formula, space group, theory, resistivity times mean free path [×10⁻¹⁶ Ω m²]
monoclinic GeTeSe, "P2/m, No. 10", ML-r²SCAN+rVV10, 36.6
monoclinic Ag5Mn2Ga5, "C2/m, No. 12", ML-DFT (r2SCAN), 17.7